compound & symmetry & case & theory & result \\
\hline
Ba3CaRu2O9 & P-3m1 & at 300 K & ML-r2SCAN & isotope-pure lattice thermal conductivity (LTC) 4.7 W/(m·K) \\
tetragonal La$_{2}$P$_{3}$N$_{7}$ & P$\bar{4}$2$_{1}$m & temperature: 300 & ML-r2SCAN & Tr(κ$_{L}$)/3 of the isotopically pure material at 300 K (BTE, r2SCAN functional) 14.0 W/(m·K) \\